These calculated values have been blurred a little, so none is exact

{"formula": "monoclinic hafnium oxide", "sg": "P2_1/c", "case": "vacancy–fluorine complex (VO–FO)", "xc": "approximate DFT-HSE06", "acceptor level (0/−) above Ev [eV]": 5.52}
{"formula": "baddeleyite (zirconia)", "case": "tantalum–nitrogen complex (TaZr–NO)", "xc": "approximate DFT-HSE06", "acceptor level (0/−) below Ec [eV]": 0.63}